Surrogate-model predictions

According to ML-estimated HSE06, Mg occupying one Ga site directly beside Mo at a site normally held by Ga in β-Ga2O3 has a pair binding energy (Mg_Ga(-1) + Mo_Ga(+1) → Mg_Ga–Mo_Ga(0)) of 0.48 eV.
According to ML-predicted HSE06, the O_C-Zn_C complex in diamond has an equilibrium binding energy at the valence band's top of 3.48 eV.